Approximate values from a learned model (not calculations)

AlPtNi4Sb in P-31m / ML-r2SCAN / universal anisotropic index: 1.2
BePt5Sb in P4/mmm / ML-r2SCAN / universal anisotropic index: 0.5
Al3Zn3Mg in P6_3/m / ML-r2SCAN / universal anisotropic index: 0.8
TiRu3 in P63/mmc / ML-r2SCAN / universal anisotropic index: 0.3
In3MoO in F-43m / ML-r2SCAN+rVV10 / universal anisotropic index: 0.4
Mn3ZrSi2 in Fmm2 / ML-r2SCAN / universal anisotropic index: 0.24
Sn3Rh9Ca3P2 in P-62m / ML-r2SCAN / universal anisotropic index: 0.07
Bi3Ni2Te in C2/m / ML-r2SCAN / universal anisotropic index: 2.6
Ni5LaSi2 in Immm / ML-r2SCAN / universal anisotropic index: 0.6
Cd2MgTe3 in Cc / ML-r2SCAN+rVV10 / universal anisotropic index: 1.0
GaCuNiCa in R3m / ML-r2SCAN / universal anisotropic index: 2.4
Ga6FeTi in P4/mmm / ML-r2SCAN / universal anisotropic index: 0.17